Formula & Theory & Remark & Average cation coordination number \\
\hline
non-crystalline Al–Sn–Hf–O (15.8 at.% Al, 10.4 at.% Sn, 9.7 at.% Hf and 64 at.% O) & ML-r2SCAN+rVV10 & a learned potential made the glass & 5.51 \\
non-crystalline Si–K–Ge–O (19.2 at.% Si, 10 at.% K, 9.2 at.% Ge and 61.7 at.% O) & ML-r2SCAN+rVV10 & a learned potential made the glass & 4.78 \\
non-crystalline Mg–Si–Al–O (22.8 at.% Mg, 15.4 at.% Si, 3.3 at.% Al and 58.5 at.% O) & ML-r2SCAN+rVV10 & a learned potential made the glass & 4.51 \\
non-crystalline Pb–Ge–Ti–O (20 at.% Pb, 16.4 at.% Ge, 3.6 at.% Ti and 60 at.% O) & ML-r2SCAN+rVV10 & a learned potential made the glass & 4.75 \\
non-crystalline Sn–Mg–Ta–O (26.3 at.% Sn, 5.2 at.% Mg, 3.1 at.% Ta and 65.5 at.% O) & ML-r2SCAN+rVV10 & a learned potential made the glass & 5.77 \\
non-crystalline In–Zn–Mg–Te–O (17.1 at.% In, 11.5 at.% Zn, 8.1 at.% Mg, 6 at.% Te and 57.3 at.% O) & ML-r2SCAN+rVV10 & a learned potential made the glass & 4.92 \\
non-crystalline Ta–Ti–B–Zr–O (12.1 at.% Ta, 10.8 at.% Ti, 7.8 at.% B, 2 at.% Zr and 67.4 at.% O) & ML-r2SCAN+rVV10 & a learned potential made the glass & 5.09 \\
non-crystalline Al–Zr–O (27.3 at.% Al, 10.6 at.% Zr and 62.1 at.% O) & ML-r2SCAN+rVV10 & a learned potential made the glass & 5.13 \\
non-crystalline Hf–Si–Zr–O–N (31.5 at.% Hf, 4.2 at.% Si, 2.7 at.% Zr, 30.8 at.% O and 30.8 at.% N) & ML-r2SCAN+rVV10 & a learned potential made the glass & 5.74 \\
non-crystalline Al–In–Ge–O–N (21.4 at.% Al, 18 at.% In, 3.4 at.% Ge, 40.1 at.% O and 17.2 at.% N) & ML-r2SCAN+rVV10 & a learned potential made the glass & 4.75 \\
non-crystalline Si–Zr–O (18.7 at.% Si, 14.7 at.% Zr and 66.7 at.% O) & ML-r2SCAN+rVV10 & a learned potential made the glass & 4.84 \\
non-crystalline La–Zr–O (36.7 at.% La, 2.8 at.% Zr and 60.6 at.% O) & ML-r2SCAN+rVV10 & a learned potential made the glass & 6.30 \\
non-crystalline Al–Ti–O (27.3 at.% Al, 10.6 at.% Ti and 62.1 at.% O) & ML-r2SCAN+rVV10 & a learned potential made the glass & 4.93 \\
non-crystalline Ga–Ta–Ti–O (12 at.% Ga, 11.7 at.% Ta, 9.7 at.% Ti and 66.6 at.% O) & ML-r2SCAN+rVV10 & a learned potential made the glass & 5.20 \\
non-crystalline Si–B–Ca–O–N (24.2 at.% Si, 9.5 at.% B, 6 at.% Ca, 43.4 at.% O and 16.9 at.% N) & ML-r2SCAN+rVV10 & a learned potential made the glass & 4.04 \\
amorphous Ba58Si42 oxynitride with 9% N & ML-r2SCAN+rVV10 & a learned potential made the glass & 5.80 \\
amorphous W58Si22Y15La5 oxide & ML-r2SCAN+rVV10 & a learned potential made the glass & 5.14 \\
non-crystalline Ga–La–O (34.4 at.% Ga, 5.6 at.% La and 60 at.% O) & ML-r2SCAN+rVV10 & a learned potential made the glass & 4.90 \\
non-crystalline Ge–Zr–Si–Te–O (9.7 at.% Ge, 9.3 at.% Zr, 7.3 at.% Si, 7 at.% Te and 66.7 at.% O) & ML-r2SCAN+rVV10 & a learned potential made the glass & 4.63 \\
amorphous Y40Ta29Al23Sc8 oxide & ML-r2SCAN+rVV10 & a learned potential made the glass & 5.94 \\
non-crystalline Ta–La–O (25.8 at.% Ta, 3.9 at.% La and 70.3 at.% O) & ML-r2SCAN+rVV10 & a learned potential made the glass & 5.91 \\
non-crystalline Si–Al–Ta–O (19.9 at.% Si, 9.9 at.% Al, 4.5 at.% Ta and 65.8 at.% O) & ML-r2SCAN+rVV10 & a learned potential made the glass & 4.19 \\
amorphous Al71Si25P4 oxynitride with 46% N & ML-r2SCAN+rVV10 & a learned potential made the glass & 4.22 \\
amorphous Si81B10Pb9 oxynitride with 77% N & ML-r2SCAN+rVV10 & a learned potential made the glass & 4.08 \\